Estimates for ideal, clean interfaces

When tetragonal AgTcO4 (001) grown on α-CdP2 (100) is calculated with estimated r2SCAN+rVV10, the work of separation is 0.68 J/m².
We ran estimated r2SCAN+rVV10 on Pm-3m Ni3Si(110) on Im-3m W(110) and found that its work of separation is 5.2 J/m².
We ran estimated r2SCAN+rVV10 on hexagonal AuSn (0001) grown on tetragonal Sn (100) and found that its work of separation is 1.68 J/m².
We ran estimated r2SCAN+rVV10 on tetragonal Ti2N (110) grown on trigonal SnSe2 (0001) (remark: this method failed a lab check: work of separation) and found that its work of separation is 4.1 J/m².
When hexagonal Zr3Al3C5 (0001) grown on α-AlAsO4 (0001) is calculated with estimated r2SCAN+rVV10 (remark: this method failed a lab check: work of separation), the work of separation is 3.09 J/m².
When fcc Cu (111) grown on orthorhombic Ag2BaSnS4 (010) is calculated with estimated r2SCAN+rVV10 (remark: this method failed a lab check: work of separation), the work of separation is 1.32 J/m².
When P63/mmc PtSn(10-11) on P63mc BeO(10-10) is calculated with estimated r2SCAN+rVV10 (remark: this method failed a lab check: work of separation), the work of separation is 0.77 J/m².
We ran estimated r2SCAN+rVV10 on P-62m Pd2Si(10-10) on P63/mmc Os(0001) and found that its work of separation is 4.05 J/m².
We ran estimated r2SCAN+rVV10 on tetragonal MoSi2 (110) grown on cubic SrF2 (110) (remark: this method failed a lab check: work of separation) and found that its work of separation is 0.7 J/m².
When δ-Ni2Si (001) grown on hexagonal NbSe2 (0001) is calculated with estimated r2SCAN+rVV10, the work of separation is 1.4 J/m².
When cubic ZnAl2O4 (100) grown on orthorhombic AgCuS (010) is calculated with estimated r2SCAN+rVV10, the work of separation is 1.53 J/m².
We ran estimated r2SCAN+rVV10 on hexagonal VP (10-10) grown on MAX-phase Ti2GaN (0001) and found that its work of separation is 3.92 J/m².